These calculated values have been blurred a little, so none is exact.

For the E(As site, GaAs atomic layer 3) − E(main interface site) of substitutional N on the As or P site at the In0.5Ga0.5P/GaAs(001) heterointerface (incorporated dose: 1.56x10^14 at/cm2), approximate r²SCAN yields about 0.23 eV.
In the case of a film of tetragonal Ba4Sb2O(001) on orthorhombic LaBO3(101), the valence band offset ΔE_v (positive if lower in LaBO3) from approximate r2SCAN+rVV10 with HSE06 band edges is about 4.4 eV.
Approximate r²SCAN puts the diffusion barrier in the (0 1 0) plane (upper limit) for Br migration by the interstitial mechanism in HfZrO4 (Pc, ordered ferroelectric, charge +1) at about 1.93 eV.
The value we adopt for the approximate r²SCAN work of adhesion W_ad for rigid separation of Y3Ti/amorphous Al2O3 (remark: a learned potential made the glass) is about 4.42 J m-2.
Result for substitutional Ge on the Al or Ga site at the Al0.25Ga0.75As/GaAs(001) heterointerface (incorporated dose: 1.56x10^14 at/cm2), approximate r²SCAN level, segregation energy E_seg from the GaAs interior: about 0.1 eV.
The work per unit area to separate the interface into two free surfaces obtained with approximate r2SCAN+rVV10 for a SiO2(101) [P4_12_12]/rhombohedral BiI3(01-12) junction is about 1.3 J m-2.
According to approximate r²SCAN, the energy barrier for three-dimensional migration for Ni interstitial migration in TiO2 (I4_1/amd, anatase, 2+ charge state, unpaired electrons: 2) equals about 0.7 eV.
For a film of orthorhombic CaNb2O4(100) on tetragonal BaZrN2(001), we find the approximate r2SCAN+rVV10 with HSE06 band edges conduction band offset ΔE_c (positive if lower in BaZrN2) to be 1.1 eV.
Within approximate r2SCAN (VASP, relaxed, force limit: 0.01, spin orbit: False), the electron SBH shift for In for Ge in plane 1 (site 3, with 2 Ge and 2 Si as neighbours) at a contact of amorphous Ti0.50(Si,Ge)0.50 on Si0.5Ge0.5, sample 7 comes to about 0.4 eV.
The approximate r²SCAN association energy (energy cost of separating the pair) for Sn_{In}⁺ + O_{i}²⁻ -> (Sn_{In}–O_{i})⁻ for an O–Sn defect pair (O_{i}–Sn_{In}) in bixbyite In2O3 is about 0.8 eV.
Within the approximate HSE06 approximation, the interface segregation energy E_seg with respect to bulk Si for the Cl interstitial at the interface between Ge and the Si(110) substrate (incorporated dose: 1.59x10^14 at/cm2) (remark: another sort of site lies lower) takes the value -0.12 eV.
We report the approximate r²SCAN diffusion barrier in the (1 0 0) plane (upper limit) for vacancy-assisted diffusion of substitutional Ge on Al sites in Al2O3 (C2/m, θ-phase, 2- charge state) as about 3.3 eV.
The association energy (energy cost of separating the pair) for neutral pair from neutral constituents obtained with approximate HSE06 for a vacancy–Si defect pair (V_{O}–Si_{Sc}) in cubic Sc2O3 (Ia-3) is about 0.87 eV.
System: vacancy-assisted diffusion of substitutional Sb on As sites in ordered In0.5Ga0.5As (P-4m2, ordered zinc-blende, 1+ charge state); functional: approximate HSE06; energy barrier for three-dimensional migration: about 2.43 eV.
Going by approximate HSE06, the association energy (energy cost of separating the pair) for neutral pair from neutral constituents for P on Si's site next to Ti on Si's site in beta-Si3N4 (P63/m) should be 2.0 eV.
For Al on Y's site next to Hf on Y's site in cubic Y2O3 (Ia-3), the association energy (energy cost of separating the pair) for neutral pair from neutral constituents expected from approximate HSE06 is 0.59 eV.
